Estimates for ideal, clean interfaces

{"formula": "MnIr(110)/Y2C3(100)", "xc": "estimated r2SCAN+rVV10", "work per unit area to separate the interface into two free surfaces [J m⁻²]": 2.86}
{"formula": "Pm-3m LaPd3(100) on P63/mmc Hf3Al3C5(0001)", "xc": "estimated r2SCAN+rVV10", "work per unit area to separate the interface into two free surfaces [J m⁻²]": 3.99}
{"formula": "B-ended aluminium diboride-structured TaB2(0001) covered by Pd(001)", "xc": "estimated r2SCAN+rVV10", "remark": "this method has passed no lab check, and failed one on pairs that react", "reversible work per unit area to separate the interface into two free surfaces [J m⁻²]": 4.03}
{"formula": "Si(110)/BaTe3(001)", "xc": "estimated r2SCAN+rVV10", "work per unit area to separate the interface into two free surfaces [J m⁻²]": 0.92}
{"formula": "Pd7Se2(10-1)/TiO2(112) (I4_1/amd)", "xc": "estimated r2SCAN+rVV10", "remark": "this method failed a lab check: work of separation", "work per unit area to separate the interface into two free surfaces [J m⁻²]": 0.78}
{"formula": "Ni(100)/FeSi(100)", "xc": "estimated r2SCAN+rVV10", "remark": "this method failed a lab check: work of separation", "work per unit area to separate the interface into two free surfaces [J m⁻²]": 4.26}
{"formula": "YPt3(111)/TmTl(110)", "xc": "estimated r2SCAN+rVV10", "work per unit area to separate the interface into two free surfaces [J m⁻²]": 3.03}
{"formula": "ScPt3(100)/LuS(100)", "xc": "estimated r2SCAN+rVV10", "work per unit area to separate the interface into two free surfaces [J m⁻²]": 3.82}
{"formula": "lithium niobate-structured LiTaO3(11−20) covered by CuPd(110)", "xc": "estimated r2SCAN+rVV10", "remark": "this method failed a lab check: a work of adhesion's change between two substrates", "reversible work per unit area to separate the interface into two free surfaces [J m⁻²]": 1}
{"formula": "ScNiSb(110)/RbH(110)", "xc": "estimated r2SCAN+rVV10", "work per unit area to separate the interface into two free surfaces [J m⁻²]": 1.36}
{"formula": "Ni3S2(10-11)/LiPb(01-12)", "xc": "estimated r2SCAN+rVV10", "work per unit area to separate the interface into two free surfaces [J m⁻²]": 1}
{"formula": "In(001)/Rh(100)", "xc": "estimated r2SCAN+rVV10", "work per unit area to separate the interface into two free surfaces [J m⁻²]": 3.4}
{"formula": "C2/m Nb2Se(100) on Fm-3m RbCl(100)", "xc": "estimated r2SCAN+rVV10", "remark": "this method failed a lab check: work of separation", "work per unit area to separate the interface into two free surfaces [J m⁻²]": 0.39}
{"formula": "TaN(10−11) (ε-TaN type) covered by Re(0001)", "xc": "estimated r2SCAN+rVV10", "remark": "this method has passed no lab check, and failed one on pairs that react", "reversible work per unit area to separate the interface into two free surfaces [J m⁻²]": 3.81}
{"formula": "P63/mmc Cd(10-11) on Fm-3m Rh(100)", "xc": "estimated r2SCAN+rVV10", "work per unit area to separate the interface into two free surfaces [J m⁻²]": 3.53}
{"formula": "PbS(111)/Ar(111)", "xc": "estimated r2SCAN+rVV10", "work per unit area to separate the interface into two free surfaces [J m⁻²]": 0.13}
{"formula": "P6/mmm YbSi2(11-20) on Im-3m V(100)", "xc": "estimated r2SCAN+rVV10", "work per unit area to separate the interface into two free surfaces [J m⁻²]": 3.6}
{"formula": "Nb2Se(001)/In(110)", "xc": "estimated r2SCAN+rVV10", "work per unit area to separate the interface into two free surfaces [J m⁻²]": 0.85}
{"formula": "Sr3Sn2O7(100)/Cu2CdSnS4(001)", "xc": "estimated r2SCAN+rVV10", "work per unit area to separate the interface into two free surfaces [J m⁻²]": 0.75}
{"formula": "SrBi2O4(100)/MgS(100)", "xc": "estimated r2SCAN+rVV10", "work per unit area to separate the interface into two free surfaces [J m⁻²]": 0.36}
{"formula": "Fm-3m TaC(100) on I4/mmm In(110)", "xc": "estimated r2SCAN+rVV10", "work per unit area to separate the interface into two free surfaces [J m⁻²]": 1.11}
{"formula": "F-43m BAs(110) on Fd-3m ZnCr2O4(110)", "xc": "estimated r2SCAN+rVV10", "work per unit area to separate the interface into two free surfaces [J m⁻²]": 1.96}
{"formula": "ScPt3(100)/Au(100)", "xc": "estimated r2SCAN+rVV10", "work per unit area to separate the interface into two free surfaces [J m⁻²]": 3.92}
{"formula": "Ti(0001)/Bi(0001)", "xc": "estimated r2SCAN+rVV10", "work per unit area to separate the interface into two free surfaces [J m⁻²]": 1.86}